Estimates, from a fitted model

For each compound: ML-estimated melting temperature [K]; ML-estimated average atomic volume [Å³/atom]; ML-estimated hardness H [GPa]; ML-estimated shear modulus [GPa]
Rb3GdI6 = 880, 47.9, 0.501, 5.5
Mo2Eu = 1700, 20.4, 3.31, 41.6
hexagonal F2 (P63/mmc, hexagonal) = 76, 15.11, 0.53, 3.49
rhombohedral CaI3 (R-3, rhombohedral) = 900, 42.3, 0.62, 6.7
DyCr2 = 1600, 17.73, 4.04, 33.0
trigonal Rb2Ge(AsS3)2 (P-3, trigonal) = 760, 26.8, 0.73, 10.3
RbHgCl3 = 630, 30.0, 0.458, 10.3
Sr5Bi = 1100, 48.7, 0.58, 7.9
Co2Au = 1500, 13.11, 2.20, 59
cubic Cd0.82Sr0.18F2 (Fm-3m, cubic) = 1300, 13.56, 1.90, 30.5
CsMnInTeI4 = 790, 43.0, 0.80, 5.8
K2SeI6 = 660, 39.9, 0.62, 5.7
Mg0.79Al0.21B2 = 1900, 9.41, 17.0, 120
Rb6La3Ge2I4Cl15 = 820, 34.0, 0.92, 7.9
Rb2LaH5 = 940, 20.0, 1.60, 12.9
Rb5EuCd2SiAs5 = 1100, 31.6, 1.98, 13.0
Ti2CoS4 = 1500, 16.30, 4.77, 52
Sr7Cu3 = 750, 39.2, 0.84, 7.3
Y6Ru2In = 1300, 25.7, 3.37, 30.6
Dy2Zr3Ni20 = 1700, 13.26, 5.9, 72
ZrBr4 = 590, 33.3, 0.73, 6.2
BiSe3 = 820, 27.1, 1.01, 14.6
Be0.77Cr2.23 = 1900, 10.99, 7.1, 121
CuSiP2 = 1200, 17.31, 6.9, 40.4